Surrogate-model predictions

Formula	Case	Theory	Hopping barrier for long-range diffusion [eV]
In2O3	+3 state of mobile interstitial Ga, bixbyite	ML-r2SCAN	1.16